Properties predicted by machine learning for real and hypothetical materials (not simulated directly)

At the ML-r²SCAN with HSE06 band edges level, the Mo$_{3}$Os/AlGaAs$_{2}$(001) contact (remark: this method failed a lab check) shows an electron barrier of 0.94 eV.